ML-HSE06+SOC gives an Al<sub>x</sub>Ga<sub>1−x</sub>As (x = 0.4375)/In<sub>0.0625</sub>Al<sub>0.875</sub>Ga<sub>0.0625</sub>As heterostructure on AlAs<sub>0.8125</sub>Sb<sub>0.1875</sub>(001) (remark: this method failed a lab check) a valence band offset ΔE<sub>v</sub> (positive if lower in the second layer) of 0.28 eV.

ML-HSE06+SOC gives a ZnS<sub>0.1875</sub>Se<sub>0.25</sub>Te<sub>0.5625</sub>/In<sub>0.5</sub>Al<sub>0.5</sub>As<sub>0.75</sub>P<sub>0.25</sub> heterostructure on InP(001) (remark: this method failed a lab check) a valence band offset ΔE<sub>v</sub> (positive if lower in the second layer) of 0.00 eV.

ML-HSE06+SOC gives an Al<sub>x</sub>Ga<sub>1−x</sub>Sb (x = 0.125)/Si<sub>1−x</sub>Ge<sub>x</sub> (x = 0.5) heterostructure on In<sub>0.625</sub>Al<sub>0.375</sub>As(001) (remark: this method failed a lab check) a valence band offset ΔE<sub>v</sub> (positive if lower in the second layer) of 0.29 eV.

ML-HSE06+SOC predicts that Hg0.5625Zn0.4375S/Al0.6875Ga0.3125P on AlP(001) (remark: this method failed a lab check) has a valence band offset ΔE<sub>v</sub> (positive if lower in the second layer) of -0.05 eV.

ML-HSE06+SOC gives an In<sub>x</sub>Ga<sub>1−x</sub>As (x = 0.75)/CdS<sub>0.75</sub>Se<sub>0.125</sub>Te<sub>0.125</sub> heterostructure on InP(001) (remark: this method failed a lab check) a valence band offset ΔE<sub>v</sub> (positive if lower in the second layer) of 0.89 eV.

ML-HSE06+SOC gives a Hg<sub>x</sub>Cd<sub>1−x</sub>Se (x = 0.1875)/AlAs<sub>1−x</sub>Sb<sub>x</sub> (x = 0.75) heterostructure on GaSb(001) (remark: this method failed a lab check) a valence band offset ΔE<sub>v</sub> (positive if lower in the second layer) of -0.87 eV.

ML-HSE06+SOC predicts that Si0.0625Ge0.9375/In0.375Al0.625P0.9375Sb0.0625 on Si0.5625Ge0.4375(110) (remark: this method failed a lab check) has a valence band offset ΔE<sub>v</sub> (positive if lower in the second layer) of 1.07 eV.

ML-HSE06+SOC gives a Si/AlAs<sub>1−x</sub>Sb<sub>x</sub> (x = 0.8125) heterostructure on InP(110) (remark: this method failed a lab check) a valence band offset ΔE<sub>v</sub> (positive if lower in the second layer) of -0.24 eV.

ML-HSE06+SOC predicts that an Al<sub>x</sub>Ga<sub>1−x</sub>Sb (x = 0.875)/In<sub>0.5625</sub>Ga<sub>0.4375</sub>As<sub>0.375</sub>Sb<sub>0.625</sub> heterostructure on InAs<sub>0.25</sub>P<sub>0.75</sub>(110) (remark: this method failed a lab check) has a valence band offset ΔE<sub>v</sub> (positive if lower in the second layer) of -0.23 eV.

ML-HSE06+SOC predicts that an In<sub>0.5625</sub>Ga<sub>0.4375</sub>As<sub>0.8125</sub>Sb<sub>0.1875</sub>/In<sub>0.1875</sub>Al<sub>0.8125</sub>As<sub>0.25</sub>Sb<sub>0.75</sub> heterostructure on AlAs(110) (remark: this method failed a lab check) has a valence band offset ΔE<sub>v</sub> (positive if lower in the second layer) of -0.14 eV.

ML-HSE06+SOC predicts that a GaAs/In<sub>x</sub>Al<sub>1−x</sub>N (x = 0.375) heterostructure on GaN(0001) (remark: this method failed a lab check) has a valence band offset ΔE<sub>v</sub> (positive if lower in the second layer) of 0.86 eV.

ML-HSE06+SOC gives Al0.4375Ga0.5625N/Mg0.375Zn0.625O on AlN(0001) (remark: this method failed a lab check) a valence band offset ΔE<sub>v</sub> (positive if lower in the second layer) of -0.10 eV.

ML-HSE06+SOC gives GaAs0.625Sb0.375/In0.5Ga0.5As on GaSb(001) (remark: this method failed a lab check) a valence band offset ΔE<sub>v</sub> (positive if lower in the second layer) of 0.29 eV.

ML-HSE06+SOC predicts that an In<sub>0.5625</sub>Al<sub>0.1875</sub>Ga<sub>0.25</sub>P/In<sub>0.75</sub>Ga<sub>0.25</sub>As<sub>0.5</sub>P<sub>0.5</sub> heterostructure on GaAs(001) (remark: this method failed a lab check) has a valence band offset ΔE<sub>v</sub> (positive if lower in the second layer) of -0.52 eV.

ML-HSE06+SOC predicts that an InAs<sub>1−x</sub>P<sub>x</sub> (x = 0.4375)/GaAs<sub>1−x</sub>Sb<sub>x</sub> (x = 0.5) heterostructure on InP(001) (remark: this method failed a lab check) has a valence band offset ΔE<sub>v</sub> (positive if lower in the second layer) of -0.46 eV.

ML-HSE06+SOC gives an In<sub>x</sub>Al<sub>1−x</sub>P (x = 0.875)/In<sub>0.125</sub>Al<sub>0.375</sub>Ga<sub>0.5</sub>As<sub>0.8125</sub>P<sub>0.1875</sub> heterostructure on GaAs(001) (remark: this method failed a lab check) a valence band offset ΔE<sub>v</sub> (positive if lower in the second layer) of -0.16 eV.

ML-HSE06+SOC gives an AlAs<sub>1−x</sub>Sb<sub>x</sub> (x = 0.3125)/Al<sub>0.25</sub>Ga<sub>0.75</sub>As<sub>0.375</sub>Sb<sub>0.625</sub> heterostructure on InAs(001) (remark: this method failed a lab check) a valence band offset ΔE<sub>v</sub> (positive if lower in the second layer) of -0.43 eV.

ML-HSE06+SOC gives In0.5Ga0.5As/Al0.3125Ga0.6875As on AlAs0.125Sb0.875(001) (remark: this method failed a lab check) a valence band offset ΔE<sub>v</sub> (positive if lower in the second layer) of -0.01 eV.

ML-HSE06+SOC gives AlP/Al0.1875Ga0.8125As on In0.3125Ga0.6875As(001) (remark: this method failed a lab check) a valence band offset ΔE<sub>v</sub> (positive if lower in the second layer) of -0.73 eV.

ML-HSE06+SOC gives an Al<sub>0.3125</sub>Ga<sub>0.6875</sub>As<sub>0.6875</sub>P<sub>0.3125</sub>/Zn<sub>x</sub>Mg<sub>1−x</sub>Se (x = 0.3125) heterostructure on InP(001) (remark: this method failed a lab check) a valence band offset ΔE<sub>v</sub> (positive if lower in the second layer) of 1.44 eV.

ML-HSE06+SOC gives Al0.125Ga0.875As0.875P0.125/Si0.46875Ge0.53125 on InP(001) (remark: this method failed a lab check) a valence band offset ΔE<sub>v</sub> (positive if lower in the second layer) of -0.28 eV.

ML-HSE06+SOC predicts that In0.4375Al0.5625As0.9375P0.0625/GaAs0.3125Sb0.6875 on InP(110) (remark: this method failed a lab check) has a valence band offset ΔE<sub>v</sub> (positive if lower in the second layer) of -0.92 eV.

ML-HSE06+SOC predicts that an In<sub>x</sub>Ga<sub>1−x</sub>P (x = 0.8125)/In<sub>0.1875</sub>Al<sub>0.6875</sub>Ga<sub>0.125</sub>As heterostructure on Si(110) (remark: this method failed a lab check) has a valence band offset ΔE<sub>v</sub> (positive if lower in the second layer) of -0.04 eV.

ML-HSE06+SOC gives GaAs0.3125Sb0.6875/GaAs on In0.25Ga0.75As(001) (remark: this method failed a lab check) a valence band offset ΔE<sub>v</sub> (positive if lower in the second layer) of 0.66 eV.